Learned estimates of DFT results for real and hypothetical materials.

Q: What does ML-r2SCAN with HSE06 band edges give for V3Ge on Si(111), with segregated S (remark: this method failed a lab check)?
A: The electron injection barrier is 0.4 eV.

Task: estimate the ML-r2SCAN with HSE06 band edges result for a film of NiAs$_2$ on InGaP$_2$(110) (remark: this method failed a lab check).
Answer: electron injection barrier 0.9 eV

Task: estimate the ML-r2SCAN with HSE06 band edges result for a film of MoNi$_3$ on Ge(110) (remark: this method failed a lab check).
Answer: electron injection barrier 0.5 eV

Task: estimate the ML-r2SCAN with HSE06 band edges result for a film of ZrC on F-terminated diamond(001) (remark: this method failed a lab check).
Answer: electron injection barrier 1.1 eV

Q: What does ML-r2SCAN with HSE06 band edges give for a film of MoIr$_3$ on 4H-SiC(000$\bar{1}$) (remark: this method failed a lab check)?
A: The electron injection barrier is 1.1 eV.

Task: estimate the ML-r2SCAN with HSE06 band edges result for a film of Nb$_3$Au on BP(001) (remark: this method failed a lab check).
Answer: electron injection barrier 1.0 eV

Q: What does ML-r2SCAN with HSE06 band edges give for a film of ZrN on c-BN(001) (remark: this method failed a lab check)?
A: The electron injection barrier is 3.2 eV.

Q: What does ML-r2SCAN with HSE06 band edges give for a film of YRh$_5$ on Ge(001) (remark: this method failed a lab check)?
A: The electron injection barrier is 0.6 eV.